According to ML-r²SCAN+rVV10 with HSE06 band edges, Ta(110) on YVO4(110) (zircon structure) has an electron barrier of 0.36 eV.

At the ML-r²SCAN+rVV10 with HSE06 band edges level, a V(110) coating on CdF$_2$(110) shows an electron barrier of -0.07 eV.

According to ML-r²SCAN+rVV10 with HSE06 band edges, NiAl(110) on MgAl2O4(001) (spinel structure) has an electron barrier of 3.29 eV.

At the ML-r²SCAN+rVV10 with HSE06 band edges level, a Cu(001) coating on PbO(001) shows an electron barrier of 0.65 eV.

According to ML-r²SCAN+rVV10 with HSE06 band edges, a CuAu(101) coating on Ta$_2$O$_5$(100) has an electron barrier of 0.65 eV.

According to ML-r²SCAN+rVV10 with HSE06 band edges, a Cu$_3$Au(111) coating on Y$_2$SiO$_5$(001) has an electron barrier of 3.54 eV.

According to ML-r²SCAN+rVV10 with HSE06 band edges, a Cu(111) coating on Sr-terminated SrZrO$_3$(010) has an electron barrier of 2.11 eV.

According to ML-r²SCAN+rVV10 with HSE06 band edges, an Al(001) coating on CaWO$_4$(001) has an electron barrier of 0.77 eV.

At the ML-r²SCAN+rVV10 with HSE06 band edges level, Cu3Au(111) on WO3(010) (monoclinic tungsten trioxide structure) shows an electron barrier of 0.04 eV.

According to ML-r²SCAN+rVV10 with HSE06 band edges, a Re(0001) coating on LaGaO$_3$(010) has an electron barrier of 2.51 eV.

According to ML-r²SCAN+rVV10 with HSE06 band edges, a Sb(0001) coating on CaSnO$_3$(001) has an electron barrier of 0.80 eV.

At the ML-r²SCAN+rVV10 with HSE06 band edges level, CuAu(101) on Al-ended LiAlO2(101) (γ-LiAlO2 structure) shows an electron barrier of 3.50 eV.

According to ML-r²SCAN+rVV10 with HSE06 band edges, a Pd(111) coating on TiO2-terminated SrTiO$_3$(001) has an electron barrier of 0.79 eV.

According to ML-r²SCAN+rVV10 with HSE06 band edges, an AgMg(110) coating on LaOCl(001) has an electron barrier of 1.27 eV.

According to ML-r²SCAN+rVV10 with HSE06 band edges, an Ir(001) coating on BeAl$_2$O$_4$(101) has an electron barrier of 4.94 eV.

At the ML-r²SCAN+rVV10 with HSE06 band edges level, a Ta(110) coating on MgO(001) shows an electron barrier of 2.67 eV.